{"formula": "RbScPo2", "sg": "P63/mmc", "xc": "ML-r²SCAN with spin–orbit coupling", "hole-band spin splitting [meV]": 0.0}
{"formula": "Sc4InSbCl12", "sg": "P4/mmm", "xc": "ML-r²SCAN with spin–orbit coupling", "hole-band spin splitting [meV]": 0.0}
{"formula": "Ca2InGaO5 (calcium indium gallium oxide)", "sg": "Cmc21, #36", "xc": "ML-r²SCAN with spin–orbit coupling", "hole-band spin splitting [meV]": 0.2}
{"formula": "CsTaOS2", "sg": "P21/m, #11", "xc": "ML-r²SCAN with spin–orbit coupling", "hole-band spin splitting [meV]": 0.0}
{"formula": "BeNiCr2O5", "sg": "Pbam", "xc": "ML-r²SCAN with spin–orbit coupling", "hole-band spin splitting [meV]": 0.0}
{"formula": "AgBr", "sg": "Fm-3m", "xc": "ML-r²SCAN with spin–orbit coupling", "hole-band spin splitting [meV]": 0.0}
{"formula": "ZnSrYNbO6", "sg": "P222, #16", "xc": "ML-r²SCAN with spin–orbit coupling", "hole-band spin splitting [meV]": 0.1}
{"formula": "RbCdLaCl6 (rubidium cadmium lanthanum chloride)", "sg": "P-31c, #163", "xc": "ML-r²SCAN with spin–orbit coupling", "hole-band spin splitting [meV]": 0.0}